Surrogate-model predictions

When the Fe_Hf-In_Hf pair in baddeleyite-type HfO2 is calculated with surrogate HSE06, the complex binding energy for total charge -2 is -0.15 eV.